Task: estimate the ML-r²SCAN+rVV10 result for B5IrNb in P2_1/m.
Answer: universal anisotropy index 0.36

Task: estimate the ML-r²SCAN+rVV10 result for Ta3WSe8 in Cm.
Answer: universal anisotropy index 3.8

Q: What does ML-DFT-r2SCAN give for Ge4O11Sr4 in Pm?
A: The universal anisotropy index is 0.159.

Task: estimate the ML-DFT-r2SCAN result for Pd2Rh2Y in I4/mmm.
Answer: universal anisotropy index 0.48

Task: estimate the ML-DFT-r2SCAN result for Co2Hf3Zn4 in P-6.
Answer: universal anisotropy index 1.20

Q: What does ML-r²SCAN+rVV10 give for BiCsCuGaTe3 in P2?
A: The universal anisotropy index is 1.33.

Task: estimate the ML-DFT-r2SCAN result for RhPd2Hg in I4/mmm.
Answer: universal anisotropy index 1.19

Task: estimate the ML-DFT-r2SCAN result for LiPd6Ti in P4/mmm.
Answer: universal anisotropy index 1.63

Task: estimate the ML-DFT-r2SCAN result for HfPSe in I4/mmm.
Answer: universal anisotropy index 0.78

Q: What does ML-DFT-r2SCAN give for AgAs4Cu3Sr2 in P-4m2?
A: The universal anisotropy index is 0.177.

Task: estimate the ML-DFT-r2SCAN result for AuGa2La3Pt2Si in P-4m2.
Answer: universal anisotropy index 0.47

Q: What does ML-DFT-r2SCAN give for CaGe2MnPd in I-4m2?
A: The universal anisotropy index is 0.105.

Q: What does ML-DFT-r2SCAN give for Al4GaIr in I4_1/amd?
A: The universal anisotropy index is 0.31.

Task: estimate the ML-DFT-r2SCAN result for AlGa3Ir4Y2 in P-4m2.
Answer: universal anisotropy index 0.46

Task: estimate the ML-DFT-r2SCAN result for N3Ni8Pd in R3m.
Answer: universal anisotropy index 0.176

Q: What does ML-DFT-r2SCAN give for Ti4Cr6H5C2N3 in Pmm2?
A: The universal anisotropy index is 0.087.

Task: estimate the ML-DFT-r2SCAN result for CuGe6La2 in Amm2.
Answer: universal anisotropy index 0.218

Q: What does ML-DFT-r2SCAN give for Sc8Al3Ni3Rh2 in C2/c?
A: The universal anisotropy index is 0.44.

Q: What does ML-DFT-r2SCAN give for Hf3N8Sc3Ti in R-3m?
A: The universal anisotropy index is 0.0245.

Q: What does ML-r²SCAN+rVV10 give for Hf2MnS6Sr in C2/m?
A: The universal anisotropy index is 1.42.

Task: estimate the ML-DFT-r2SCAN result for F18Mg7Sr2 in P-1.
Answer: universal anisotropy index 0.35

Q: What does ML-DFT-r2SCAN give for Fe4Ga2O9 in P-1?
A: The universal anisotropy index is 0.215.

Q: What does ML-DFT-r2SCAN give for AlAu6Cu6FeIn2 in P4/mmm?
A: The universal anisotropy index is 2.62.

Task: estimate the ML-DFT-r2SCAN result for IrSi2Sr6Zn14 in C2/m.
Answer: universal anisotropy index 1.17

Task: estimate the ML-r²SCAN+rVV10 result for Y4Se7 in P-42m.
Answer: universal anisotropy index 0.217

Task: estimate the ML-DFT-r2SCAN result for NbPdZr in Imma.
Answer: universal anisotropy index 0.37

Task: estimate the ML-DFT-r2SCAN result for SrNbCl7 in P-1.
Answer: universal anisotropy index 1.84

Q: What does ML-DFT-r2SCAN give for CrO6PbW in Cc?
A: The universal anisotropy index is 1.03.

Task: estimate the ML-DFT-r2SCAN result for Ca2Ge3Pt4Ti in P-4m2.
Answer: universal anisotropy index 1.46

Q: What does ML-r²SCAN+rVV10 give for La4OTe4Y3Zn in C2/m?
A: The universal anisotropy index is 1.12.

Q: What does ML-DFT-r2SCAN give for Ag2CuIr16O6 in P2/m?
A: The universal anisotropy index is 1.36.

Q: What does ML-DFT-r2SCAN give for Co5Cr4Ir in P4/mmm?
A: The universal anisotropy index is 0.94.